ML estimates for real and hypothetical materials (not simulated directly)

| Compound | Space group | Case | Functional | Remark | Result |
|---|---|---|---|---|---|
| SrCd2In | Amm2 | - | ML-r2SCAN | - | enthalpy of formation -0.37 eV per atom |
| Hf(0001) on W2C(111) (ζ-Fe2N structure) | - | - | ML-r2SCAN+rVV10 | this method failed a lab check | reversible work per unit area to separate the interface into two free surfaces 4.53 J m-2 |
| YZrAu4Zn2 | #123 | - | ML-r2SCAN | - | estimated band gap 0.00 eV |
| amorphous hafnium aluminum oxynitride (Al/(Hf+Al) = 0.46, N/(N+O) = 0.2) | - | - | ML-r2SCAN with HSE06's shift | a learned potential made the glass; this method failed a lab check | estimated E_Tauc 4.25 eV |
| K2HfBr4I2 | #12 | - | ML-r2SCAN+rVV10 | - | CBM effective mass 1.65 mₑ |
| FePd2Ir | #123 | - | ML-r2SCAN | - | bulk modulus B0 221 GPa |
| film of Cd(0001) on ZnTiO3(10−14) | - | - | ML-r2SCAN+rVV10 with HSE06 band edges | - | φBn 0.87 eV |
| Rb3SmAs2S8 | #4 | (001) surface, from the bulk band edges | ML-HSE06 | 4f levels left out | ionization potential 5.18 eV |
| amorphous W0.44Ti0.16Lu0.12B0.28 | - | - | ML-r2SCAN | a learned potential made the glass | energy of formation ΔEf -0.01 eV per atom |
| film of Cu(001) on ThO2(111) | - | - | ML-r2SCAN+rVV10 with HSE06 band edges | - | φBn 2.36 eV |
| amorphous silicon tungsten oxynitride (W/(Si+W) = 0.32, N/(N+O) = 0.25) | - | - | ML-r2SCAN+rVV10 | a learned potential made the glass | mass per unit volume 4.28 g cm⁻³ |
| amorphous aluminum silicon oxynitride (Si/(Al+Si) = 0.07, N/(N+O) = 0.5) | - | - | ML-r2SCAN+rVV10 | a learned potential made the glass | energy of formation ΔEf -2.21 eV per atom |
| Co2ZrIn | #225 | (111) surface | ML-r2SCAN | - | surface energy 2.28 J m-2 |
| Sr2ZnTe3 | Pnma | neutral Te vacancy, Te-rich | ML-r2SCAN+rVV10 | - | energy of formation 3.00 eV |
| Na2AgNbS4 | Fddd | W on Nb's site | ML-r2SCAN+rVV10 with HSE06 band edges | further charges may be stable | (−/0) acceptor level above the valence band 2.74 eV |
| monolayer PtSe2 on a ZrTe2 electrode | - | - | ML-r2SCAN+rVV10 | - | unrelaxed work of separation W_sep 0.26 J m-2 |
| SrMg5Sn3N8 | #1 | (101) surface | ML-r2SCAN | - | surface energy 1.35 J m-2 |
| amorphous P61Al26Ti13 oxide | - | - | ML-r2SCAN | a learned potential made the glass | static relative permittivity 5.99 |
| KRbNaTlSe2 | #99 | - | ML-r2SCAN and r2SCAN+rVV10 | - | high-frequency dielectric constant ε∞ 4.65 |
| amorphous Al53Ge47 oxynitride with 28% N | - | - | ML-r2SCAN | a learned potential made the glass | estimated bandgap energy with band tails included 2.93 eV |
| Y10O10TeSe4 | #164 | As incorporated on the Se sublattice | an ML model of the study of a defect (r2SCAN, against HSE06's band edges) | further charges may be stable | defect formation energy at mid-gap under the most favorable growth conditions -0.04 eV |
| In2SnSe4 | #87 | - | ML-HSE06 | - | estimated band gap 1.49 eV |
| amorphous Si0.06As0.17Se0.77 | - | - | an ML model of a learned potential | - | density (d) 3.98 g cm⁻³ |
| LaBrCl2 | #11 | - | ML-r2SCAN+rVV10 | - | estimated band gap 3.83 eV |
| copper(II) arsenate | #14 | temperature: 300 | ML-r2SCAN | - | r2SCAN-BTE orientationally averaged lattice thermal conductivity at room temperature in the isotopically pure limit 5.7 W/m-K |
| Al2Cd6InSb3Te6 | #31 | - | ML-r2SCAN+rVV10 and PBEsol+U | - | high-frequency dielectric constant ε∞ 9.7 |
| film of Zr3Y on HfO2, with 7 O/nm² at the interface | - | - | ML-r2SCAN | a learned potential made the glass | unrelaxed work of separation 3.33 J m-2 |
| monolayer ZrSe2 on an Ir(110) electrode | - | - | ML-r2SCAN+rVV10 with HSE06 band edges | this method failed a lab check | φBn 0.48 eV |
| CsCuBeS2 | Cmme | - | ML-r2SCANh | without LO-TO splitting | highest phonon wavenumber at q = 0 (without LO–TO splitting) 618 1/cm |
| amorphous Ga0.09Si0.17Sb0.06Se0.68 | - | - | ML-r2SCAN with HSE06's shift | a learned potential made the glass; this method failed a lab check | estimated E_Tauc 1.83 eV |
| ZrMn4B2 | Cmmm | (010) surface | ML-r2SCAN | - | work function 3.64 eV |
| amorphous Ga0.05Ge0.39Sb0.12Se0.44 | - | - | ML-r2SCAN+D3 | a learned potential made the glass | per-atom formation energy -0.12 eV per atom |